A fitted model's guesses for possibly hypothetical materials

compound; space group; system; method; remark; (0/-) level relative to the valence band maximum [eV]
rhombohedral AlF₃ (aluminum fluoride); #167; Fᵢ center; ML-HSE06 hybrid DFT; further charges may be stable; 3.9